Estimates for ideal, clean interfaces

Task: estimate the ML-r2SCAN+rVV10 result for I-4 Zr3Te(110) on Pnma SrRuO3(100).
Answer: work per unit area to separate the interface into two free surfaces 4.1 J/m^2

Task: estimate the ML-r2SCAN+rVV10 result for BiOI(001) (P4/nmm) on top of Rb₃AuO(100) (Pm3̄m).
Answer: work per unit area to separate the interface into two free surfaces 0.3 J/m^2

Task: estimate the ML-r2SCAN+rVV10 result for Nb₂C(201) (Pnma) on top of PdHg(101) (P4/mmm).
Answer: work per unit area to separate the interface into two free surfaces 3 J/m^2

Task: estimate the ML-r2SCAN+rVV10 result for La(0001) (P6₃/mmc) on top of NdZn(111) (Pm3̄m).
Answer: work per unit area to separate the interface into two free surfaces 2.1 J/m^2

Q: What does ML-r2SCAN+rVV10 give for Sb(0001) on top of zinc blende-type SiC(110) (remark: this method failed its lab check)?
A: The reversible work per unit area to separate the interface into two free surfaces is 1.2 J/m^2.

Task: estimate the ML-r2SCAN+rVV10 result for LaPb₃(110) (Pm3̄m) on top of TiO(201̄) (C2/m).
Answer: work per unit area to separate the interface into two free surfaces 1.3 J/m^2

Q: What does ML-r2SCAN+rVV10 give for P63/mmc Mo2GaC(10-10) on P-3m1 La2O3(0001) (remark: this method failed a lab check: work of separation)?
A: The work per unit area to separate the interface into two free surfaces is 0.8 J/m^2.

Q: What does ML-r2SCAN+rVV10 give for HfTe₂(0001) (P3̄m1) on top of ScAl₃C₃(0001) (P6₃/mmc) (remark: this method failed a lab check: work of separation)?
A: The work per unit area to separate the interface into two free surfaces is 1.3 J/m^2.

Q: What does ML-r2SCAN+rVV10 give for Zr₃AlN(021) (Cmcm) on top of CoSi₂(111) (Fm3̄m)?
A: The work per unit area to separate the interface into two free surfaces is 3.8 J/m^2.

Task: estimate the ML-r2SCAN+rVV10 result for ScTe(101̄0) (P6₃/mmc) on top of Ge(111) (Fd3̄m) (remark: this method failed a lab check: work of separation).
Answer: work per unit area to separate the interface into two free surfaces 1 J/m^2

Q: What does ML-r2SCAN+rVV10 give for BaAu₂O₄(112) (I4₁/a) on top of SrTe(100) (Fm3̄m)?
A: The work per unit area to separate the interface into two free surfaces is 1.5 J/m^2.

Q: What does ML-r2SCAN+rVV10 give for Mo₂N(100) (I4₁/amd) on top of SrAs(101̄0) (P6̄2m) (remark: this method failed a lab check: work of separation)?
A: The work per unit area to separate the interface into two free surfaces is 2.1 J/m^2.